Estimated by a model fitted to DFT

ML-estimated r2SCAN+rVV10 predicts that a TmAu(100) [Pm-3m]/CaO(100) [Fm-3m] stack (remark: this method failed a lab check: work of separation) has a W_sep of 1.55 J m-2.